Values estimated by a neural network for materials that may not exist

a monoclinic PbTi3O7(100)/monoclinic ZrO2(110) stack was studied in ML-r2SCAN+rVV10 (remark: this method failed a lab check), where its work of separation equals 1.41 J/m^2.